Surrogate-model predictions for real and hypothetical materials (not calculations):

ML-HSE06+SOC predicts that In0.5Ga0.5Sb/AlSb on In0.5Al0.5As(001) (remark: this method failed a lab check) has an E_c(second layer) - E_c(first layer) of 0.23 eV. ML-HSE06+SOC gives In₀.₆₂₅Al₀.₁₈₇₅Ga₀.₁₈₇₅P/aluminum arsenide on a (001) ZnSe substrate (remark: this method failed a lab check) an E_c(second layer) - E_c(first layer) of -0.06 eV. ML-HSE06+SOC gives In0.125Al0.875As/In0.5Al0.5As on InP(110) (remark: this method failed a lab check) an E_c(second layer) - E_c(first layer) of -0.27 eV. ML-HSE06+SOC gives MgS₀.₇₅Te₀.₂₅/indium phosphide on a (001) Hg₀.₃₇₅Zn₀.₆₂₅Se substrate (remark: this method failed a lab check) an E_c(second layer) - E_c(first layer) of -0.91 eV. ML-HSE06+SOC gives aluminum arsenide/GaAs₀.₄₃₇₅Sb₀.₅₆₂₅ on a (001) AlSb substrate (remark: this method failed a lab check) an E_c(second layer) - E_c(first layer) of -0.25 eV. ML-HSE06+SOC predicts that GaAs0.625Sb0.375/In0.5Al0.125Ga0.375As0.5P0.5 on GaAs(001) (remark: this method failed a lab check) has an E_c(second layer) - E_c(first layer) of -0.11 eV. ML-HSE06+SOC predicts that Hg₀.₃₇₅Cd₀.₆₂₅S₀.₀₆₂₅Se₀.₉₃₇₅/Cd₀.₈₇₅Mg₀.₁₂₅S₀.₂₅Se₀.₇₅ on a (001) InP substrate (remark: this method failed a lab check) has an E_c(second layer) - E_c(first layer) of 0.63 eV. ML-HSE06+SOC predicts that Al₀.₂₅Ga₀.₇₅As₀.₉₃₇₅P₀.₀₆₂₅/Al₀.₄₃₇₅Ga₀.₅₆₂₅As on a (001) In₀.₅Al₀.₅As substrate (remark: this method failed a lab check) has an E_c(second layer) - E_c(first layer) of 0.19 eV.